Machine-learning estimates, not calculations

{"formula": "orthorhombic NiSi (001)/cubic BeS (100) stack", "xc": "ML-estimated r²SCAN+rVV10", "remark": "this method failed a lab check: work of separation", "work of separation per unit area [J/m^2]": 1.5}
{"formula": "cubic CuBr (111)A/β-Li3Sb (111) stack", "xc": "ML-estimated r²SCAN+rVV10", "work of separation per unit area [J/m^2]": 0.7}